ML-r2SCAN and r2SCAN+rVV10 predicts that orthorhombic AsK₃Sb₂Zn₃ [#70] has a reflectivity below the band gap of 0.24.
ML-HSE06 gives CaGeSiO5 [C2/c] a reflectivity below the band gap of 0.08.
ML-r2SCAN+U and HSE06 gives Ni7Fe22O40 [P2] a reflectivity below the band gap of 0.16.
ML-r2SCAN gives orthorhombic Ga₂PbO₄ (gallium lead oxide) [#40] a reflectivity below the band gap of 0.11.